| crystal | symmetry | case | method | result |
|---|---|---|---|---|
| Ti3InN(111) on NiTe2(0001) | - | - | ML-r²SCAN+rVV10 | shortest interatomic distance across the interface 2.7 angstrom |
| Rb5Dy6Lu4Ag15Te25 | P21/c | - | ML-r²SCAN+rVV10 | hole effective mass along c 0.7 m_0 |
| Ca3Bi | Fm-3m | (100) surface | ML-DFT (r2SCAN) | tensile surface stress τ averaged over in-plane directions 1.0 N/m |
| orthorhombic Sr2Li8P3N9 | #56 | - | ML-DFT (r2SCAN) | electron m* (∥ c) 1.0 m_0 |
| orthorhombic ZnCd3Te4 | #36 | - | ML-r²SCAN and r²SCAN+rVV10 | refractive index 2.7 |
| RbNaPrTaO5 | P4/nmm | - | ML-DFT (r2SCAN) | maximum phonon frequency 850 cm^-1 |
| orthorhombic Ba3Y2H2O5 | #44 | evaluated at temperature T = 300 K | ML-DFT (r2SCAN) | percent of heat-carrying phonon scattering due to four-phonon processes 15 |
| triclinic UV3O10 | #2 | - | ML-r²SCAN+U shifted to the HSE06 gap | predicted optical absorption onset relative to Eg 0.12 eV |
| La2Be2SiO7 | P-421m | - | ML-DFT (r2SCAN) | polaron mass for electrons 3.9 m_0 |
| triclinic ZnSb2Te2Se2 | #1 | - | ML-r²SCAN+rVV10 and r²SCAN | maximum clamped-film piezoelectric constant e31,f 1.1 C/m2 |
| Pnma La2TiO5(001) on R-3c Al2O3(0001) | - | - | ML-r²SCAN+rVV10 with HSE06 band edges | conduction band offset Ec(La2TiO5) − Ec(Al2O3) -2.6 eV |
| triclinic Al2Fe5O2F17 | #1 | - | ML-r²SCAN+U | maximum local spin magnetic moment μ_spin within a sphere 4.1 Bohr magnetons |
| trigonal LaMgCu2Ge2 | #164 | - | ML-DFT (r2SCAN) | transverse speed of sound 2.8 km/s |
| rhombohedral MgIn2SiO6 | #146 | - | ML-DFT (r2SCAN) | lattice contribution to the static dielectric constant 8 |
| Pt3Ir2Ga3 | Cmcm | - | ML-DFT (r2SCAN) | width of the energy range where the principal components of Re ε differ in sign 0.00 eV |
| K6CuSi2O8 | P-1 | - | ML-DFT (r2SCAN) | DOS-weighted average phonon frequency ωav 329 cm^-1 |